{"formula": "cubic ordered ZnSe0.875S0.125", "sg": "F-43m", "case": "Cu at an interstitial site, at the allowed chemical potentials that minimize its formation energy", "xc": "ML-r2SCAN with HSE06 band edges", "remark": "further charges may be stable", "formation energy (charge +1, Fermi level at VBM) [eV]": -0.09}
{"formula": "cubic ZnBe3Se4", "sg": "P-43m", "case": "H at an interstitial site, at the allowed chemical potentials that minimize its formation energy", "xc": "ML-r2SCAN with HSE06 band edges", "remark": "further charges may be stable", "formation energy (charge +1, Fermi level at VBM) [eV]": 0.90}
{"formula": "tetragonal TbOBr", "sg": "P4/nmm", "case": "Tb self-interstitial, at the allowed chemical potentials that minimize its formation energy", "xc": "ML-r2SCAN+rVV10 with HSE06 band edges", "remark": "further charges may be stable", "formation energy (charge +1, Fermi level at VBM) [eV]": 2.00}
{"formula": "orthorhombic Sr3AlSb3", "sg": "Cmce", "case": "H at an interstitial site, at the allowed chemical potentials that minimize its formation energy", "xc": "ML-r2SCAN+rVV10 with HSE06 band edges", "remark": "further charges may be stable", "formation energy (charge +1, Fermi level at VBM) [eV]": 0.89}
{"formula": "orthorhombic ordered Zn0.25Cd0.75Se", "sg": "Pmn21", "case": "Se self-interstitial, at the allowed chemical potentials that minimize its formation energy", "xc": "ML-r2SCAN+rVV10 with HSE06 band edges", "remark": "further charges may be stable", "formation energy (charge +1, Fermi level at VBM) [eV]": 1.07}
{"formula": "orthorhombic BaAl4O7", "sg": "Pmn21", "case": "Fe-for-Al substitution, at the allowed chemical potentials that minimize its formation energy", "xc": "ML-r2SCAN with HSE06 band edges", "remark": "further charges may be stable", "formation energy (charge +1, Fermi level at VBM) [eV]": -1.00}
{"formula": "orthorhombic Bi2Se2S", "sg": "Pnma", "case": "Br-for-Se substitution, at the allowed chemical potentials that minimize its formation energy", "xc": "ML-r2SCAN+rVV10 with HSE06 band edges", "remark": "further charges may be stable", "formation energy (charge +1, Fermi level at VBM) [eV]": -0.94}
{"formula": "monoclinic LaCuTeS", "sg": "P21/c", "case": "H at an interstitial site, at the allowed chemical potentials that minimize its formation energy", "xc": "ML-r2SCAN with HSE06 band edges", "remark": "further charges may be stable", "formation energy (charge +1, Fermi level at VBM) [eV]": 1.36}
{"formula": "triclinic Rb3GePSe7", "sg": "P-1", "case": "Br-for-Se substitution, at the allowed chemical potentials that minimize its formation energy", "xc": "ML-r2SCAN+rVV10 with HSE06 band edges", "remark": "further charges may be stable", "formation energy (charge +1, Fermi level at VBM) [eV]": 0.06}
{"formula": "tetragonal BaS3", "sg": "P-421m", "case": "N-for-S substitution, at the allowed chemical potentials that minimize its formation energy", "xc": "ML-r2SCAN+rVV10 with HSE06 band edges", "remark": "further charges may be stable", "formation energy (charge +1, Fermi level at VBM) [eV]": 2.40}
{"formula": "CdBeTe2", "sg": "Pna21", "case": "N on Te's site, in the growth that favours it most", "xc": "ML-r2SCAN with HSE06 band edges", "remark": "further charges may be stable", "formation energy (charge +1, Fermi level at VBM) [eV]": 3.94}
{"formula": "NbS3", "sg": "P-1", "case": "F on S's site, in the growth that favours it most", "xc": "ML-r2SCAN+rVV10 with HSE06 band edges", "remark": "further charges may be stable", "formation energy (charge +1, Fermi level at VBM) [eV]": 0.58}
{"formula": "rhombohedral CaBi2ZrO6", "sg": "R3", "case": "Sc-for-Zr substitution, at the allowed chemical potentials that minimize its formation energy", "xc": "ML-r2SCAN with HSE06 band edges", "remark": "further charges may be stable", "formation energy (charge +1, Fermi level at VBM) [eV]": 0.28}
{"formula": "cubic CdS", "sg": "F-43m", "case": "O-for-S substitution, at the allowed chemical potentials that minimize its formation energy", "xc": "ML-r2SCAN+rVV10 with HSE06 band edges", "remark": "further charges may be stable", "formation energy (charge +1, Fermi level at VBM) [eV]": 0.88}
{"formula": "triclinic PtSi3As2", "sg": "P1", "case": "Se-for-As substitution, at the allowed chemical potentials that minimize its formation energy", "xc": "ML-r2SCAN with HSE06 band edges", "remark": "further charges may be stable", "formation energy (charge +1, Fermi level at VBM) [eV]": 0.19}
{"formula": "tetragonal Al2SiS", "sg": "I-42d", "case": "vacant S site, at the allowed chemical potentials that minimize its formation energy", "xc": "ML-r2SCAN+rVV10 with HSE06 band edges", "remark": "further charges may be stable", "formation energy (charge +1, Fermi level at VBM) [eV]": 1.70}